Estimates, from a fitted model

# ML-estimated linear thermal expansion coefficient [ppm/K]; ML-estimated thermal conductivity [W/m·K]; ML-estimated bulk modulus [GPa]; ML-estimated formation enthalpy [eV/atom]; ML-estimated melting point [kelvins]
Sr2CoN2O8, 20.3, 1.45, 54, -1.59, 1050
ErVS4, 9.9, 2.24, 60, -1.41, 1475
MoO2(BrO3)2, 38.0, 1.59, 22, -0.47, 491
Al1.98Fe0.02SiO5, 7.2, 9.0, 170, -3.36, 1921
VZr4Si5, 9.1, 12.6, 150, -0.89, 2383
Ca4.7Nd0.3Sb3O12F, 11.0, 2.00, 120, -2.74, 2032
Ge2SC, 11.1, 13.3, 39, 0.01, 937